compound  symmetry  system  method  remark  transition level below conduction band (+1/0) [eV]
Y8MnNi8Bi7  F-43m, no. 216  Sn-on-Bi substitution  ML-HSE06  further charges may be stable  0.60